| Crystal | Symmetry | Functional | me* [m_0] |
|---|---|---|---|
| Cr3AgTl2F12 | R-3m | ML-r2SCAN | 2.9 |